Machine-learning estimates, not calculations

When K_Ga-Y_Ga in alpha-gallium nitride is calculated with estimated HSE06, the binding energy (positive if they attract) (K_Ga(+2) + Y_Ga(0) → K_Ga–Y_Ga(+2)) is 0.11 eV.
When Ti_Ga-Y_Ga in beta-gallium(III) oxide (C2/m) is calculated with ML-predicted HSE06, the binding energy (positive if they attract) (Ti_Ga(0) + Y_Ga(0) → Ti_Ga–Y_Ga(0)) is 0.04 eV.
When Co_i-Cr_i in c-silicon is calculated with ML-HSE06, the binding energy (positive if they attract) (between neutral defects) is 0.58 eV.
We ran estimated HSE06 on N on F's site next to interstitial N in CaF2 (Fm-3m) and found that its binding energy (positive if they attract) (between neutral defects) is 2.9 eV.
We ran surrogate HSE06 on P_Te-Li_i in zinc-blende cadmium telluride and found that its binding energy (positive if they attract) (P_Te(-1) + Li_i(+1) → P_Te–Li_i(0)) is 0.49 eV.
We ran surrogate HSE06 on K_i-Li_i in sapphire (aluminum oxide) and found that its binding energy (positive if they attract) (between neutral defects) is 2.22 eV.
We ran ML-predicted HSE06 on Ga on Si's site next to vanadium (V, which isn't a vacancy) on Si's site in 4H-SiC (P63mc) and found that its binding energy (positive if they attract) (Fermi level at mid-gap) is 0.13 eV.
We ran estimated HSE06 on Mg_Ti-Mn_i in anatase titanium dioxide and found that its binding energy (positive if they attract) (Mg_Ti(-2) + Mn_i(+4) → Mg_Ti–Mn_i(+2)) is 1.44 eV.
When Bi_C-Li_i in diamond (carbon) is calculated with surrogate HSE06, the binding energy (positive if they attract) (Bi_C(+1) + Li_i(+1) → Bi_C–Li_i(+2)) is -0.31 eV.
When I on O's site next to Sc on Hf's site in HfO2 (Pca21) is calculated with surrogate HSE06, the binding energy (positive if they attract) (I_O(+4) + Sc_Hf(+1) → I_O–Sc_Hf(+5)) is 1.49 eV.
We ran estimated HSE06 on Be on Si's site next to O on N's site in β-Si3N4 (P63/m) and found that its binding energy (positive if they attract) (Fermi level at mid-gap) is 2.6 eV.
When Cu_Zn-F_i in zinc-blende ZnS (F-43m) is calculated with surrogate HSE06, the binding energy (positive if they attract) (Fermi level at mid-gap) is -0.42 eV.